Estimates from a network trained on simulations for possibly hypothetical materials (not simulated directly):

When Cs6CdCl8 in Fm-3m is calculated with ML-r2SCAN, the G is 6.1 GPa.